Calculated results with some random noise added

| Formula | Symmetry | System | Theory | E_bind (positive if bound) for (V_{O}-V_{O})^-1 formed from V_{O}^-1 + V_{O}^0 [eV] |
|---|---|---|---|---|
| alpha-aluminum oxide | No. 167 | oxygen divacancy (V_{O}–V_{O}) | approximate HSE06 | 1.14 |